Surrogate-model predictions

- HfO<sub>2</sub> (Pca2<sub>1</sub>, #29), calcium–silicon complex (Ca<sub>Hf</sub>–Si<sub>Hf</sub>): ML-estimated HSE06 (remark: shallow levels aren't counted) trap level E<sub>t</sub> − E<sub>v</sub> (0/2-) 1.56 eV
- sinoite (Si<sub>2</sub>N<sub>2</sub>O), vacancy–lithium complex (V<sub>Si</sub>–Li<sub>i</sub>): ML-predicted HSE06 pair binding energy for E<sub>F</sub> at the CBM (positive = bound) 2.55 eV
- anatase (TiO<sub>2</sub>), lanthanum–niobium complex (La<sub>Ti</sub>–Nb<sub>Ti</sub>): ML-predicted HSE06 (remark: shallow levels aren't counted) trap level E<sub>t</sub> − E<sub>v</sub> (2+/+) 0.83 eV
- zinc-blende ZnSe (F-43m, #216), carbon hopping between interstitial positions, 2- charge state: ML-HSE06 migration barrier 1.14 eV
- h-BN (P63/mmc), Ag on B's site next to B on N's site: ML-HSE06 (remark: shallow levels aren't counted) trap level E<sub>t</sub> − E<sub>v</sub> (-/2-) 4.31 eV
- wurtzite AlN, niobium–vacancy complex (Nb<sub>Al</sub>–V<sub>Al</sub>): ML-estimated HSE06 pair binding energy for (Nb<sub>Al</sub>–V<sub>Al</sub>)[2+] formed from Nb<sub>Al</sub>[2+] + V<sub>Al</sub>[0] (positive = bound) 0.66 eV
- bulk 2H-MoS<sub>2</sub> (P6<sub>3</sub>/mmc, #194), oxygen hopping between interstitial positions, neutral charge state: surrogate r2SCAN migration barrier 1.28 eV
- cubic diamond (C), oxygen–potassium complex (O<sub>C</sub>–K<sub>i</sub>): ML-estimated HSE06 (remark: shallow levels aren't counted) acceptor ionization energy (0/-) 3.48 eV
- zinc-blende SiC, yttrium–vacancy complex (Y<sub>C</sub>–V<sub>Si</sub>): ML-estimated HSE06 pair binding energy for neutral pair from neutral constituents (positive = bound) 5.28 eV
- Co (P63/mmc), P migration by the vacancy mechanism, hcp, on Co's site, paired with a vacancy of Co: ML-r2SCAN migration barrier 0.82 eV
- monoclinic ZrO<sub>2</sub>, scandium–vacancy complex (Sc<sub>Zr</sub>–V<sub>Zr</sub>): surrogate HSE06 pair binding energy for Fermi level at the host's own trapped hole's level (positive = bound) -0.36 eV
- monoclinic Ga<sub>2</sub>O<sub>3</sub>, magnesium substitutional on gallium neighboring vanadium at an interstitial site: ML-estimated HSE06 (remark: shallow levels aren't counted) trap level E<sub>t</sub> − E<sub>v</sub> (2+/+) 2.42 eV
- zinc-blende ZnS (F-43m, #216), fluorine hopping between interstitial positions, 1- charge state: ML-predicted r2SCAN migration barrier 1.24 eV
- zinc-blende GaAs (F-43m), In on Ga's site next to Si on As's site: ML-HSE06 pair binding energy for (In<sub>Ga</sub>–Si<sub>As</sub>)[-] formed from In<sub>Ga</sub>[0] + Si<sub>As</sub>[-] (positive = bound) -0.04 eV
- wurtzite ZnO, indium–nitrogen complex (In<sub>Zn</sub>–N<sub>i</sub>): surrogate HSE06 pair binding energy for (In<sub>Zn</sub>–N<sub>i</sub>)[+] formed from In<sub>Zn</sub>[+] + N<sub>i</sub>[0] (positive = bound) 0.05 eV
- fluorite-type NiSi<sub>2</sub> (Fm-3m, #225), vacancy-mediated magnesium diffusion on the silicon sublattice: ML-r2SCAN migration barrier 1.99 eV
- bixbyite In<sub>2</sub>O<sub>3</sub> (Ia-3, #206), cadmium hopping between interstitial positions, 2+ charge state: estimated r2SCAN migration barrier 0.87 eV
- InGaZnO<sub>4</sub> (P2/m, #10), silicon–tellurium complex (Si<sub>Ga</sub>–Te<sub>O</sub>), an ordered alloy: ML-predicted HSE06 pair binding energy for (Si<sub>Ga</sub>–Te<sub>O</sub>)[3+] formed from Si<sub>Ga</sub>[+] + Te<sub>O</sub>[2+] (positive = bound) -0.73 eV
- rhombohedral LaAlO<sub>3</sub>, beryllium–fluorine complex (Be<sub>La</sub>–F<sub>i</sub>): ML-predicted HSE06 pair binding energy for neutral pair from neutral constituents (positive = bound) 1.55 eV
- GaSb (F-43m), Se migration by the interstitial mechanism, zinc-blende, charge 0: ML-predicted r2SCAN migration barrier 0.89 eV
- wurtzite BeO (P6<sub>3</sub>mc, #186), ruthenium hopping between interstitial positions, 1+ charge state: ML-predicted r2SCAN migration barrier 1.39 eV
- CuAu-I ordered InGaAs<sub>2</sub>, chlorine–germanium complex (Cl<sub>As</sub>–Ge<sub>Ga</sub>), an ordered alloy: ML-predicted HSE06 pair binding energy for E<sub>F</sub> at midgap (positive = bound) -0.14 eV
- GaN (P63mc), O migration by the interstitial mechanism, wurtzite, charge +2: ML-HSE06 migration barrier 2.17 eV
- α-quartz SiO2 (P3221), Ag on Si's site next to F on O's site: ML-predicted HSE06 (remark: shallow levels aren't counted) trap level E<sub>t</sub> − E<sub>v</sub> (+/0) 0.76 eV
- alpha-Al2O3 (R-3c), Be on Al's site next to Sc on Al's site: estimated HSE06 pair binding energy for (Be<sub>Al</sub>–Sc<sub>Al</sub>)[-] formed from Be<sub>Al</sub>[-] + Sc<sub>Al</sub>[0] (positive = bound) 0.2 eV
- tungstenite (WS<sub>2</sub>) (P6<sub>3</sub>/mmc, #194), aluminum–zinc complex (Al<sub>W</sub>–Zn<sub>W</sub>): estimated HSE06 (remark: shallow levels aren't counted) trap level E<sub>t</sub> − E<sub>v</sub> (-/2-) 0.59 eV
- cubic Y<sub>2</sub>O<sub>3</sub> (Ia-3, #206), lithium–vacancy complex (Li<sub>Y</sub>–V<sub>Y</sub>): ML-estimated HSE06 (remark: shallow levels aren't counted) acceptor ionization energy (0/-) 1.46 eV
- zinc-blende BAs (F-43m, #216), palladium hopping between interstitial positions, 2+ charge state: estimated HSE06 migration barrier 1.61 eV
- zinc-blende InP, arsenic–cadmium complex (As<sub>In</sub>–Cd<sub>In</sub>): ML-predicted HSE06 pair binding energy for (As<sub>In</sub>–Cd<sub>In</sub>)[0] formed from As<sub>In</sub>[+] + Cd<sub>In</sub>[-] (positive = bound) 0.37 eV
- beta-Si3N4 (P63/m), Ca on Si's site next to Ti on Si's site: ML-predicted HSE06 (remark: shallow levels aren't counted) acceptor ionization energy (0/-) 1.45 eV
- fluorite CaF<sub>2</sub>, indium–fluorine complex (In<sub>Ca</sub>–F<sub>i</sub>): ML-estimated HSE06 (remark: shallow levels aren't counted) donor ionization energy (+/0) 8.13 eV
- Cu2O (Pn-3m), interstitial Co next to interstitial K: ML-predicted HSE06 pair binding energy for neutral pair from neutral constituents (positive = bound) 0.74 eV